formula & space group & system & functional & remark & formation energy with the Fermi level at midgap [eV] \\
\hline
monoclinic scandium sesquiselenide & C2/m & V_Sc, in the growth that favours it most & ML-r2SCAN with HSE06 band edges & further charges may be stable & 1.24 \\